Calculated results with some random noise added

Q: What does approximate HSE06 give for the F interstitial adjacent to a vacant Si site in 4H-SiC (remark: v_Si–F_i can rearrange into a lower defect; v_Si can rearrange into a lower defect)?
A: The energy released by the reaction v_Si(-1) + F_i(+1) → v_Si–F_i(0) is 4.85 eV.

Q: What does approximate HSE06 give for a gallium vacancy beside substitutional silicon on the gallium sublattice in zinc-blende GaAs (space group F-43m) (remark: v_Ga can rearrange into a lower defect)?
A: The energy lowering upon pairing, Si_Ga(+1) + v_Ga(-3) → Si_Ga–v_Ga(-2) is 0.71 eV.

Task: estimate the approximate HSE06 result for the Pt_Si substitutional defect next to Sn substituting for Si in diamond cubic Si.
Answer: binding energy of the 0 complex 0.1 eV

Task: estimate the approximate HSE06 result for interstitial F beside Y replacing a Zr atom in m-ZrO2 (remark: Y_Zr–F_i(0) can rearrange into a lower defect; the host may rearrange around Y_Zr–F_i(0); Y_Zr–F_i can rearrange into a lower defect; the host may rearrange around Y_Zr(+1); F_i(+1) can rearrange into a lower defect; F_i can rearrange into a lower defect).
Answer: binding energy for E_F pinned at the host's own trapped hole's level 1.5 eV

Q: What does approximate HSE06 give for the In_Ga substitutional defect with one Zr atom in place of a host Ga atom as its nearest neighbour in beta-Ga2O3 (space group C2/m)?
A: The binding energy when E_F lies at the conduction band's bottom is 0.12 eV.

Task: estimate the approximate HSE06 result for F occupying one O site paired with a single Ge atom replacing Si at nearest-neighbour distance in α-quartz SiO2 (remark: the host may rearrange around F_O(0)).
Answer: binding energy for F_O(0) + Ge_Si(0) → F_O–Ge_Si(0) 1.34 eV

Task: estimate the approximate HSE06 result for Al on Zn's site next to Al on Zn's site in zinc-blende ZnSe.
Answer: Fermi-level-dependent binding energy at the conduction band's bottom -0.63 eV

Q: What does approximate HSE06 give for substitutional W on the Hf site immediately neighbouring substitutional Sc on the Hf site in monoclinic HfO2?
A: The pair binding energy (Sc_Hf(-1) + W_Hf(+2) → Sc_Hf–W_Hf(+1)) is 0.6 eV.

Q: What does approximate HSE06 give for the Cl_S-O_S complex in bulk 2H-WS2?
A: The binding energy with the Fermi level at the valence band's top is -0.18 eV.

Task: estimate the approximate HSE06 result for a complex of a F_i interstitial and an O_i interstitial in zinc-blende SiGe (space group F-43m) (an ordered alloy) (remark: F_i(+1) can rearrange into a lower defect; F_i can rearrange into a lower defect).
Answer: binding energy (positive if they attract) (F_i(+1) + O_i(0) → F_i–O_i(+1)) 0.73 eV

Q: What does approximate HSE06 give for a nearest-neighbor pair of substitutional nitrogen on the oxygen sublattice and a N_O substitution in rhombohedral perovskite LaAlO3 (remark: the host may rearrange around N_O(+2))?
A: The complex binding energy for total charge +2 is 3.02 eV.

Task: estimate the approximate HSE06 result for Sc on Ga's site next to interstitial F in wurtzite GaN (remark: Sc_Ga–F_i can rearrange into a lower defect; F_i can rearrange into a lower defect).
Answer: neutral-state association energy 0.66 eV

Q: What does approximate HSE06 give for a nearest-neighbor pair of substitutional N on the Se sublattice and Mo substituting for W in 2H-WSe2 (space group P63/mmc)?
A: The neutral complex dissociation energy is -0.07 eV.

Task: estimate the approximate HSE06 result for the nearest-neighbour pair of F substituting for O and the Hf vacancy in zircon-type HfSiO4 (remark: F_O–v_Hf(-5) has rearranged away from the named sites; the host may rearrange around F_O–v_Hf(-5); F_O–v_Hf(-5) may not be converged; the host may rearrange around F_O(-1); v_Hf(-4) may not be converged).
Answer: fixed-charge binding energy (q = -5) -1.2 eV

Q: What does approximate HSE06 give for Li at a Zn site next to substitutional Li on the Zn sublattice in InGaZnO4 (space group P2/m) (an ordered alloy) (remark: the host may rearrange around Li_Zn–Li_Zn(+1); a lower state of Li_Zn–Li_Zn(+1) may be missing)?
A: The binding energy for E_F pinned at the valence band's top is 0.5 eV.

Q: What does approximate HSE06 give for substitutional O on the C site and the Sn-on-C substitution side by side in diamond (C)?
A: The neutral complex dissociation energy is 3.76 eV.